Machine-learning estimates, not calculations

1. InGaZnO4 [P2/m, #10], Mg(In)-Sn(Ga) pair, ordered alloy structure: ML-estimated HSE binding energy (positive if they attract) (Mg_In(-1) + Sn_Ga(+1) → Mg_In–Sn_Ga(0)) 0.36 eV
2. 2H-MoS2 [P63/mmc], Ca on Mo's site next to Ti on Mo's site: ML-predicted HSE binding energy (positive if they attract) (Ca_Mo(0) + Ti_Mo(-1) → Ca_Mo–Ti_Mo(-1)) 0.89 eV
3. hexagonal La2O3 [P-3m1], Mg on La's site next to interstitial Mn: surrogate HSE binding energy (positive if they attract) (Fermi level at mid-gap) 1.09 eV
4. C [Fd-3m], Be on C's site next to Pt on C's site: estimated HSE binding energy (positive if they attract) (Fermi level at mid-gap) 3.9 eV